Estimated by a model fitted to DFT

compound; theory; remark; result
Cu(111) (Fm3̄m)/MoGe₂(101) (Pnma); estimated r²SCAN+rVV10; -; work of separation per unit area 2.95 J m-2
NbGa₃(101) (I4/mmm)/Zr₅Te₄(110) (I4/m); estimated r²SCAN+rVV10; -; work of separation per unit area 1.35 J m-2
HfSe₂(0001) (P3̄m1)/Ag₂O₃(010) (Fdd2); estimated r²SCAN+rVV10; -; work of separation per unit area 0.59 J m-2
Ho(0001) (P6₃/mmc)/Pt₂Ge₃(100) (Pnma); estimated r²SCAN+rVV10; -; work of separation per unit area 4.1 J m-2
Zr₅Al₃C(0001) (P6₃/mcm)/MoC(101̄0) (P6̄m2); estimated r²SCAN+rVV10; -; work of separation per unit area 4.42 J m-2
NbRh₃(100) (Pm3̄m)/SrRuO₃(010) (Pnma); estimated r²SCAN+rVV10; -; work of separation per unit area 4.6 J m-2
In(101) (I4/mmm)/Ta₃B₂(100) (P4/mbm); estimated r²SCAN+rVV10; -; work of separation per unit area 2.73 J m-2
LaH₂(110) (Fm3̄m)/Bi₂Al₄O₉(010) (Pbam); estimated r²SCAN+rVV10; this method failed a lab check: work of separation; work of separation per unit area 1.05 J m-2
P63/mmc NiSb(0001) on P4/mmm MnPt(001); estimated r²SCAN+rVV10; -; work of separation per unit area 3.58 J m-2
Gd₂BiO₂(103) (I4/mmm)/Bi(0001) (R3̄m); estimated r²SCAN+rVV10; -; work of separation per unit area 0.55 J m-2
Ni(100) (Fm3̄m)/HfS₃(001) (P2₁/m); estimated r²SCAN+rVV10; this method failed a lab check: work of separation; work of separation per unit area 2.33 J m-2
Ca₂Sn(100) (Pnma)/ScNbO₄(010) (P2/c); estimated r²SCAN+rVV10; -; work of separation per unit area 1.13 J m-2
Sn(100) (I4₁/amd)/ScPO₄(100) (I4₁/amd); estimated r²SCAN+rVV10; this method failed a lab check: work of separation; work of separation per unit area 0.4 J m-2
Ti(0001)/Sb₂O₃(100); estimated r²SCAN+rVV10; this method failed a lab check: a work of adhesion's change between two substrates; interface separation energy 3.8 J m-2
P-6m2 MoC(11-20) on C2/m Pt3Si(11-1); estimated r²SCAN+rVV10; -; work of separation per unit area 4.32 J m-2
Te₂O₅(001) (P2₁)/Ta₂O₅(100) (C2/c); estimated r²SCAN+rVV10; -; work of separation per unit area 1.22 J m-2
Pt₂B(0001) (P6₃/mmc)/TiN(100) (Fm3̄m); estimated r²SCAN+rVV10; -; work of separation per unit area 2.22 J m-2
TiSi₂(001) (Cmcm)/Ba₂ZrS₄(001) (I4/mmm); estimated r²SCAN+rVV10; this method failed a lab check: work of separation; work of separation per unit area 0.77 J m-2
Imm2 SrSi6N8(100) on Pn-3m SiC2N4(100); estimated r²SCAN+rVV10; -; work of separation per unit area 1.76 J m-2
CoSn(0001) (P6/mmm)/Er(0001) (P6₃/mmc); estimated r²SCAN+rVV10; -; work of separation per unit area 3.71 J m-2
SrNbO₃(101) (Pnma)/NaErS₂(101̄4) (R3̄m); estimated r²SCAN+rVV10; this method failed a lab check: work of separation; work of separation per unit area 1.85 J m-2
YSi₂(101̄0) (P6/mmm)/K₂MgH₄(001) (I4/mmm); estimated r²SCAN+rVV10; this method failed a lab check: work of separation; work of separation per unit area 0.38 J m-2
Nb₃B₂(100) (P4/mbm)/NaBr(100) (Fm3̄m); estimated r²SCAN+rVV10; this method failed a lab check: work of separation; work of separation per unit area 0.7 J m-2
CuAu(101) (P4/mmm)/MoO₂(010) (P2₁/c); estimated r²SCAN+rVV10; -; work of separation per unit area 0.88 J m-2